Sr3FeO4 (space group R-3c) was studied in ML-r2SCAN+U, where its energy of the next same-spin conduction band above the lowest conduction band equals 0.1 eV.
Within ML-r2SCAN+U, Rb2RaU2O7 (space group I4/mmm) is found to have an energy of the next same-spin conduction band above the lowest conduction band of 0.0 eV.
Within ML-r2SCAN, K3IrTe4 (space group I4/mmm) is found to have an energy of the next same-spin conduction band above the lowest conduction band of 0.1 eV.
Eu3SiGe6As3O23 (space group P-3) was studied in ML-r2SCAN, where its energy of the next same-spin conduction band above the lowest conduction band equals 0.8 eV.
Within ML-r2SCAN+U+rVV10, Ti2CuOsIBr9 (space group C2/m) is found to have an energy of the next same-spin conduction band above the lowest conduction band of 0.1 eV.
PuH2Cl (space group R-3m) was studied in ML-r2SCAN+rVV10, where its energy of the next same-spin conduction band above the lowest conduction band equals 0.0 eV.
Within ML-r2SCAN+U, Nd2Co(SeO4)2(TeO3)2 (space group P-1) is found to have an energy of the next same-spin conduction band above the lowest conduction band of 0.2 eV.
TlCrMo2O8 (space group P-3m1) was studied in ML-r2SCAN+U, where its energy of the next same-spin conduction band above the lowest conduction band equals 0.0 eV.
Within ML-r2SCAN, SrVCuF7 (space group P1) is found to have an energy of the next same-spin conduction band above the lowest conduction band of 1.1 eV.
Sr7Mn4O12 (space group P21/c) was studied in ML-r2SCAN+U, where its energy of the next same-spin conduction band above the lowest conduction band equals 0.0 eV.
Within ML-r2SCAN+rVV10, C12H36Cl3MnO6S6 (space group R-3) is found to have an energy of the next same-spin conduction band above the lowest conduction band of 0.2 eV.
Within ML-r2SCAN+U+rVV10, BeMn3O7 (space group R-3) is found to have an energy of the next same-spin conduction band above the lowest conduction band of 0.0 eV.
Within ML-r2SCAN+U, Ra4CoRe2O12 (space group R-3m) is found to have an energy of the next same-spin conduction band above the lowest conduction band of 0.1 eV.
Within ML-r2SCAN+rVV10, B10H12I4CuZn2 (space group P-1) is found to have an energy of the next same-spin conduction band above the lowest conduction band of 0.4 eV.
Within ML-r2SCAN+U, CsMnHP3O10 (space group P-1) is found to have an energy of the next same-spin conduction band above the lowest conduction band of 1.7 eV.
ScVFe2O6 (space group Pm) was studied in ML-r2SCAN+U, where its energy of the next same-spin conduction band above the lowest conduction band equals 0.1 eV.